Every entry in this file is a machine-learned estimate of what the listed functional would return, not a calculated or measured result. Some random noise has been added.

Checked the ML-predicted HSE total complex binding energy (summed formation energies of the neutral constituents minus that of the neutral cluster) for the vacancy-centred P2Sn2V cluster in germanium (Ge) and got 4.0 eV.
In this work, the trap binding energy (last interstitial only, all species neutral, positive if trapped) for one molybdenum atom in an interstitial position trapped by the In4V cluster in Ge at the ML-predicted HSE level is 1.6 eV.
The E_bind (neutral defects, energy cost of separating the pair) obtained with ML-predicted HSE for a vacancy of Si next to Sb on Si's site in zinc-blende SiGe (F-43m, an ordered alloy) is 1.5 eV.
We consider copper at an interstitial site bound to a dopant-vacancy complex of composition Si2V in Ge (germanium), for which the ML-predicted HSE trapping energy (energy released when the neutral cluster binds one more neutral interstitial) is about 3.5 eV.
The ML-predicted HSE prediction for the trap binding energy (last interstitial only, all species neutral, positive if trapped) of a vacancy decorated with two Te on adjacent substitutional sites in α-Ge after capturing the fluorine interstitial is 1.71 eV.
The predicted E_bind (> 0 is attractive) for neutral pair from neutral constituents for substitutional S paired with substitutional Y in diamond-cubic Ge (Fd3̄m), using ML-predicted HSE, is 2.7 eV.
For N on Ge's site next to O on Ge's site in zinc-blende SiGe (F-43m, an ordered alloy), we find the ML-predicted HSE binding energy (positive if they attract) (between neutral defects) to be 0.7 eV.
Modelling a pair made of substitutional Pt and substitutional Br in Si-I with ML-predicted HSE, one finds that the binding energy (positive if they attract) (between neutral defects) is 2.2 eV.
If ML-predicted HSE is used for an O–Mo defect pair (O<sub>Ge</sub>–Mo<sub>i</sub>) in diamond-cubic Ge, the resulting binding energy E<sub>b</sub> (positive means attraction) for neutral defects is 2.28 eV.
For the N-N pair (NGe–NGe) in zinc-blende SiGe (alloy in an ordered configuration), the complex binding energy (neutral defects, isolated defects minus complex) expected from ML-predicted HSE is 1.41 eV.
ML-predicted HSE binding energy Eb for neutral defects (positive means attraction) for Sn at a substitutional site complexed with Nb at a substitutional site (SnSi–NbSi) in Si: 1.0 eV.
Note on the (F_Ge–Ga_Si) defect complex in zincblende SiGe (atomically ordered alloy): pair binding energy for neutral pair from neutral constituents (positive = bound) with ML-predicted HSE is about 1.7 eV.
For an interstitial gold atom attached to a complex of one vacancy and three Se on adjoining lattice sites in diamond-cubic Ge, the sequential binding energy (energy with which the preformed neutral cluster holds one further neutral interstitial) expected from ML-predicted HSE is 2.6 eV.
